formula & space group & theory & bulk elastic modulus [GPa] \\
\hline
Cs$_{4}$Sc$_{2}$S$_{5}$ & Pna2$_{1}$, no. 33 & ML-r²SCAN+rVV10 & 21.4 \\
NaCd2GaTe4 & Pmn21 & ML-r2SCAN meta-GGA & 32.8 \\
Hf$_{4}$FeSi$_{3}$ & I4/mcm, no. 140 & ML-DFT (PBEsol) & 160 \\
ordered ZrAs$_{0.75}$P$_{0.25}$ & P-3m1, no. 164 & ML-DFT (PBEsol) & 136 \\
Mn$_{9}$V$_{3}$Ga$_{2}$Se$_{27}$ & R3m, no. 160 & ML-r²SCAN+rVV10 & 40.1 \\
Ba$_{3}$CoC$_{4}$ & C2/m, no. 12 & ML-r2SCAN meta-GGA & 47.0 \\
Ba7Sn21Ru7Pt & P-6m2 & ML-r2SCAN meta-GGA & 67 \\
NbV$_{4}$Mn$_{5}$ & P4/mmm, no. 123 & ML-r2SCAN meta-GGA & 92 \\
Sb$_{3}$Te$_{4}$ & R-3m, no. 166 & ML-r²SCAN+rVV10 & 36.2 \\
Mg$_{2}$PtAlO$_{6}$ & P3m1, no. 156 & ML-r2SCAN meta-GGA & 190 \\
Hf$_{2}$MnBi$_{4}$ & C2/m, no. 12 & ML-r2SCAN meta-GGA & 59 \\
Cs$_{4}$CdGa$_{12}$Sb$_{6}$P$_{4}$ & R-3, no. 148 & ML-r2SCAN meta-GGA & 47.7 \\
La15In4Zn & P4/mmm & ML-r2SCAN meta-GGA & 35.4 \\
Sr$_{9}$Ca$_{6}$Lu$_{2}$RuO$_{20}$ & P1, no. 1 & ML-DFT (PBEsol) & 104 \\
Dy2HgS4 & Fd-3m & ML-DFT (PBEsol) & 68 \\
Be3SiI2 & Fddd & ML-r2SCAN meta-GGA & 21.3 \\
CsSr$_{4}$YAs$_{4}$ & Pmn2$_{1}$, no. 31 & ML-r2SCAN meta-GGA & 28.9 \\
ScTl$_{3}$Si$_{2}$Te$_{3}$Se$_{3}$ & P2$_{1}$, no. 4 & ML-r²SCAN+rVV10 & 24.4 \\
Ti$_{8}$C$_{3}$N & R-3m, no. 166 & ML-r2SCAN meta-GGA & 160 \\
PHF$_{6}$ & R3m, no. 160 & ML-r²SCAN+rVV10 & 14.9 \\
TeMn$_{3}$O$_{6}$ & P1, no. 1 & ML-r2SCAN meta-GGA & 124 \\
La$_{2}$Rh$_{2}$Ag & Immm, no. 71 & ML-r2SCAN meta-GGA & 89 \\
SrY4Pt5 & P4/mmm & ML-r2SCAN meta-GGA & 100 \\
Li$_{2}$MgGa$_{4}$Te$_{8}$ & P1, no. 1 & ML-r²SCAN+rVV10 & 30.5 \\
CaMnN$_{3}$ & C2/c, no. 15 & ML-r2SCAN meta-GGA & 64 \\
Cs6OF4 & P32 & ML-r2SCAN meta-GGA & 20.2 \\
YSeCu & P2$_{1}$/c, no. 14 & ML-r2SCAN meta-GGA & 78 \\
BiSe & P-6m2 & ML-r²SCAN+rVV10 & 42.2 \\
BeNb4Cr4S12O4 & P21 & ML-r2SCAN meta-GGA & 71 \\
HfNiAl$_{2}$ & Cmcm, no. 63 & ML-r2SCAN meta-GGA & 145 \\
La$_{3}$Ag$_{2}$Ga$_{9}$ & Immm, no. 71 & ML-r2SCAN meta-GGA & 75 \\
BaVO2(SeO3)F & Pbca & ML-r2SCAN meta-GGA & 50.3 \\